Predictions of a model fitted to DFT for materials that may not exist (not calculations):

1. Fm-3m TiN(100) on Fm-3m MgS(100): ML-r2SCAN+rVV10 with HSE06 band edges (remark: this method failed a lab check) electron barrier 0.90 eV
2. La15RuO16Se4S8 in Pmm2, Ta substituting for La: ML-HSE06 (remark: further charges may be stable) transition level above valence band (+1/0) 1.50 eV